Surrogate-model predictions

According to surrogate r²SCAN+rVV10, Fm-3m AcH2(111) on top of Pm-3m ZrRu(111) has an ideal work of separation (W_sep) of 2.6 J/m^2.

At the surrogate r²SCAN+rVV10 level, Fm-3m Co2FeAl(100) on Ibam V6Si5(010) shows an ideal work of separation (W_sep) of 4.6 J/m^2.

At the surrogate r²SCAN+rVV10 level, Ibam Ti6Ge5(010) on top of Pm-3m YbHg(100) shows an ideal work of separation (W_sep) of 2.3 J/m^2.

According to surrogate r²SCAN+rVV10, R-3m CdCl2(0001) on top of Fm-3m Li3Sb(100) has an ideal work of separation (W_sep) of 0.4 J/m^2.

At the surrogate r²SCAN+rVV10 level, F-43m InP(110) on P4/mmm K2PtCl4(201) shows an ideal work of separation (W_sep) of 0.3 J/m^2.

According to surrogate r²SCAN+rVV10, P42/mnm ZnF2(100) on top of P212121 BeO2H2(001) has an ideal work of separation (W_sep) of 0.9 J/m^2.

At the surrogate r²SCAN+rVV10 level, Pnma Sr3GeO(100) on top of R3m BaTiO3(11-20) shows an ideal work of separation (W_sep) of 1 J/m^2.

According to surrogate r²SCAN+rVV10, a Pb(111) coating on rock salt-type NbC(110) (remark: this method has passed no lab check, and failed one on pairs that react) has a separation work of 2 J/m^2.

At the surrogate r²SCAN+rVV10 level, P-6m2 WN(10-10) on top of P42/mnm MgF2(110) (remark: this method failed a lab check: work of separation) shows an ideal work of separation (W_sep) of 0.5 J/m^2.

At the surrogate r²SCAN+rVV10 level, Fd-3m ZrMo2(110) on top of Fd-3m YIr2(110) shows an ideal work of separation (W_sep) of 6.1 J/m^2.

At the surrogate r²SCAN+rVV10 level, Pm-3n Nb3Te(100) on top of P2/c GdTaO4(001) (remark: this method failed a lab check: work of separation) shows an ideal work of separation (W_sep) of 1.7 J/m^2.

At the surrogate r²SCAN+rVV10 level, Fm-3m Co2FeAl(111) on top of I41md TaAs(103) shows an ideal work of separation (W_sep) of 3.3 J/m^2.

According to surrogate r²SCAN+rVV10, Pm-3n V3Sn(100) on top of P6/mmm TaB2(0001) has an ideal work of separation (W_sep) of 4.4 J/m^2.

According to surrogate r²SCAN+rVV10, Pm-3n Mo3Ge(111) on Fm-3m Cu(100) has an ideal work of separation (W_sep) of 3.5 J/m^2.

According to surrogate r²SCAN+rVV10, P-3m1 BaMg2Sb2(0001) on top of F-43m GaAs(110) has an ideal work of separation (W_sep) of 0.7 J/m^2.

According to surrogate r²SCAN+rVV10, R-3m Ba3As2O8(01-12) on top of Pnnm RuSb2(010) has an ideal work of separation (W_sep) of 0.5 J/m^2.

At the surrogate r²SCAN+rVV10 level, Fm-3m Rh2P(100) on top of Pnma PrScO3(001) (remark: this method failed a lab check: work of separation) shows an ideal work of separation (W_sep) of 2.1 J/m^2.

According to surrogate r²SCAN+rVV10, Fm-3m Pd(111) on top of Pnma PtSi(101) has an ideal work of separation (W_sep) of 3.6 J/m^2.

At the surrogate r²SCAN+rVV10 level, Pa-3 MgTe2(100) on top of P4/nmm Ba2OTe(001) shows an ideal work of separation (W_sep) of 0.4 J/m^2.

At the surrogate r²SCAN+rVV10 level, Fm-3m CoSi2(111) on top of Immm Ti3B4(001) shows an ideal work of separation (W_sep) of 3.7 J/m^2.

According to surrogate r²SCAN+rVV10, R-3m Y2C(0001) on top of Fm-3m Fe3Si(111) has an ideal work of separation (W_sep) of 2.8 J/m^2.

According to surrogate r²SCAN+rVV10, a Pt(001) coating on Sn-terminated 211 MAX-type Ti2SnC(0001) (remark: this method has passed no lab check, and failed one on pairs that react) has a separation work of 4 J/m^2.

According to surrogate r²SCAN+rVV10, Fm-3m ThP(100) on Ccce AuSn4(010) has an ideal work of separation (W_sep) of 1.2 J/m^2.

At the surrogate r²SCAN+rVV10 level, Pm-3m VRh3(111) on top of P-3m1 CaO2H2(0001) (remark: this method failed a lab check: work of separation) shows an ideal work of separation (W_sep) of 0.8 J/m^2.